Learned estimates of DFT results for real and hypothetical materials (not simulated directly):

We ran ML-r2SCAN meta-GGA on HoAu2Si2 (I4/mmm) and found that its N(E_F) is 0.23 per eV per atom.
When tetragonal Li₂Ir₂Nb (P4/mbm, tetragonal) is calculated with ML-r2SCAN meta-GGA, the N(E_F) is 0.39 per eV per atom.
We ran ML-r2SCAN meta-GGA on tetragonal V₈FeRh₃ (P4/mmm, tetragonal) and found that its N(E_F) is 0.9 per eV per atom.
When tetragonal Lu₃BC₃ (P4/nmm, tetragonal) is calculated with ML-r2SCAN meta-GGA, the N(E_F) is 0.15 per eV per atom.
We ran ML-r²SCAN+rVV10 on Ba2Sr8Hf3Zr13Au2 (I-4m2) and found that its N(E_F) is 0.9 per eV per atom.
We ran ML-r2SCAN meta-GGA on monoclinic TiVHf (C2/m, monoclinic) and found that its N(E_F) is 0.9 per eV per atom.
When rhombohedral Ti₃YSe₆ (R-3, rhombohedral) is calculated with ML-r2SCAN meta-GGA, the N(E_F) is 0.38 per eV per atom.
When Mn2Al (I4/mmm) is calculated with ML-r2SCAN meta-GGA, the N(E_F) is 0.58 per eV per atom.
We ran ML-r2SCAN meta-GGA on Sc3Ga4Cu5NiRh2Se (I-4m2) and found that its N(E_F) is 0.47 per eV per atom.
We ran ML-r2SCAN meta-GGA on La3Zn2AgAu2Cu (Amm2) and found that its N(E_F) is 0.69 per eV per atom.
We ran ML-r2SCAN meta-GGA on tetragonal La₂MgPt₃Ge₄ (P-4m2, tetragonal) and found that its N(E_F) is 0.36 per eV per atom.
We ran ML-r2SCAN meta-GGA on monoclinic Ba₅MgGa₃ (P2₁/c, monoclinic) and found that its N(E_F) is 0.9 per eV per atom.
When tetragonal LaTcMg₂Zn₄ (P4/mmm, tetragonal) is calculated with ML-r2SCAN meta-GGA, the N(E_F) is 0.43 per eV per atom.
We ran ML-r2SCAN meta-GGA on MoAl (Cmmm) and found that its N(E_F) is 0.47 per eV per atom.
We ran ML-r2SCAN meta-GGA on monoclinic Zn₃Al₄ (C2/m, monoclinic) and found that its N(E_F) is 0.33 per eV per atom.
We ran ML-r2SCAN meta-GGA on tetragonal La₂Ag₃RhIn₄ (P-4m2, tetragonal) and found that its N(E_F) is 0.65 per eV per atom.